Estimates, from a fitted model

# ML-estimated atomic volume [Å³]; ML-estimated heat of formation [eV/at.]; ML-estimated rigidity [gigapascals]
ZnLiCsP$_{2}$O$_{7}$ | 14.6 -2.5 22.3
CuTa$_{3}$ | 16.7 0.02 86
Ta3AlC | 14.8 -0.50 108
VHfAs | 16.3 -0.9 89
TaSiPd | 14.8 -0.63 90
Rb$_{2}$Te$_{3}$Cl$_{4}$O$_{20}$ | 16.2 -0.63 13.3
P63/mmc NiGeTe2 | 23 -0.23 18.9
P21/c K2Cu3Sb4O12F4 | 13.7 -1.7 37.9
KSr$_{2}$CI$_{3}$N$_{2}$ | 29 -1.3 10.1
monoclinic ScCsP$_{4}$O$_{12}$ (P2$_{1}$/c, No. 14) | 14.8 -2.8 31.0
EuSiPd$_{4}$ | 17.2 -0.77 46.1
CeP$_{2}$Ir$_{2}$ | 16.9 -1.1 76
Nd3GaPtS7 | 22 -1.7 32.9
monoclinic NaRb$_{2}$PO$_{4}$ (P2$_{1}$/m, No. 11) | 16.2 -2.5 18.7
K3Mn2Mo3O12 | 17.1 -2.1 16.1
LiTePO$_{5}$ | 12.5 -2.0 31.1
Ba$_{2}$Sb$_{2}$S$_{5}$ | 28 -1.3 17.1
trigonal Mg$_{4}$LaSrO$_{7}$ (P31c, No. 159) | 12.3 -3.2 77
BiLuBaS$_{3}$F$_{2}$ | 22 -2.4 29.9
Rb2BaH4(SO5)2 | 14.1 -1.9 12.1
RbYMo$_{2}$O$_{8}$ | 15.8 -2.5 22.2
PrH$_{4}$N$_{2}$Cl$_{4}$O$_{3}$ | 16.1 -1.2 8.6
C4SeCl4 | 20 0.00 4.44
Pb$_{0.97}$Cu$_{0.03}$S | 26 -0.49 28.0